Surrogate-model predictions

When I4/m Ti5Te4(100) on F-43m CdTe(110) is calculated with ML-r2SCAN+rVV10 (remark: this method failed a lab check: work of separation), the interface separation energy is 0.22 J m⁻².